# Output of a DFT surrogate for known or invented materials (not calculations)

According to ML-HSE06 hybrid DFT, a-S-As-Ge-Si (20 at.% As, 14 at.% Ge and 9 at.% Si, balance S) (remark: a learned potential made the glass) has a predicted bandgap without tail states of 2.8 eV.